SRhSbO6 [P42nm] | ML-r2SCAN+U shifted to the HSE06 gap | long-wavelength index of refraction 2.3